Estimates, from a fitted model

Columns: ML-estimated electron effective mass [m₀]; ML-estimated thermal conductivity [W/(m K)]; ML-estimated atomic volume [Å³]; ML-estimated linear thermal expansion coefficient [10⁻⁶/K]; ML-estimated band gap E_g [eV]
Er2ZnSe4 (#227): 0.253 2.1 26.0 9.2 1.8
Cd1.15In1.445Mn0.255Sn0.15O4: 0.254 4.7 13.10 8.3 2.8
SnB: 0.300 39 16.30 8.8 0.9
RbEr3HgSbAs3: 0.368 1.0 27.1 14.4 0.45
YZnRhO4: 0.80 4.8 12.06 7.2 2.3
ZnSiSb2: 0.237 13 27.0 6.6 1.2
Sn3Te5Se4: 0.197 0.8 29.5 17.9 0.78
RbBeSb: 0.384 5.7 29.6 20.4 1.4